| compound | space group | method | total infrared intensity [km/mol] |
|---|---|---|---|
| AcAsAtO3 | R3 | ML-r2SCAN+rVV10 and HSE06 | 3955 |
| PdSnTe3 | C2/m, No. 12 | ML-r2SCAN+rVV10 and r2SCAN | 434 |
| Hf5Cu2GeO10 | C2/m | ML-PBEsol+U | 17603 |
| (NH4)2In2Ga2P4O16(OH)2 | P-1 | ML-DFT-r2SCAN | 16838 |